Machine-learning estimates, not calculations

Formula, Symmetry, System, Functional, Result
α-alumina, #167, defect pair of Mn at an interstitial site and the O vacancy, surrogate HSE06 hybrid DFT, "association energy (V_O′ + Mn_i′ → (V_O-Mn_i)′′, > 0 is attractive) 2.24 eV"
monoclinic hafnium oxide, #14, defect pair of a W-on-Hf substitution and a Na-on-Hf substitution, surrogate HSE06 hybrid DFT, "association energy (neutral pair from neutral constituents, > 0 is attractive) 4.86 eV"
magnesium oxide (MgO), -, defect pair of Mn at an interstitial site and the O vacancy, ML-estimated HSE06 hybrid DFT, "association energy (V_O^{••} + Mn_i^{••••} → (V_O-Mn_i)^{••••••}, > 0 is attractive) -2.74 eV"
diamond cubic Si, Fd-3m, Bi on Si's site next to interstitial Cr, surrogate HSE06 hybrid DFT, "association energy (EF at the CBM, > 0 is attractive) 0.26 eV"
beta-gallium oxide, -, defect pair of a Si-on-Ga substitution and a Si-on-Ga substitution, estimated HSE06 hybrid DFT, "association energy (Si_Ga^{•} + Si_Ga^{•} → (Si_Ga-Si_Ga)^{••}, > 0 is attractive) -0.3 eV"
low quartz (silica), -, defect pair of a Sr-on-Si substitution and a P-on-Si substitution, estimated HSE06 hybrid DFT, "association energy (P_Si^{•} + Sr_Si′′ → (P_Si-Sr_Si)′, > 0 is attractive) 2.58 eV"
carbon (C), #227, defect pair of Cr at an interstitial site and Sn on a lattice site, ML-predicted HSE06 hybrid DFT, "association energy (neutral pair from neutral constituents, > 0 is attractive) 1.32 eV"
4H-silicon carbide, -, defect pair of a Ge-on-C substitution and an Al-on-C substitution, estimated HSE06 hybrid DFT, "association energy (Al_C^{••} + Ge_C^{×} → (Al_C-Ge_C)^{••}, > 0 is attractive) 0.53 eV"
wurtzite GaN, P63mc, C on N's site next to interstitial F, ML-predicted HSE06 hybrid DFT, "association energy (C_N′ + F_i′ → (C_N-F_i)′′, > 0 is attractive) -0.46 eV"
gallium arsenide (GaAs), -, defect pair of Mn at an interstitial site and a S-on-As substitution, ML-HSE06 hybrid DFT, "association energy (neutral pair from neutral constituents, > 0 is attractive) 0.3 eV"
beta-silicon nitride, #176, defect pair of C at an interstitial site and an Y-on-Si substitution, ML-HSE06 hybrid DFT, "association energy (Y_Si′ + C_i^{×} → (Y_Si-C_i)′, > 0 is attractive) 0.73 eV"
aluminum nitride (AlN), -, defect pair of a Mn-on-Al substitution and a Mn-on-Al substitution, surrogate HSE06 hybrid DFT, "association energy (Mn_Al^{×} + Mn_Al^{×} → (Mn_Al-Mn_Al)^{×}, > 0 is attractive) 0.52 eV"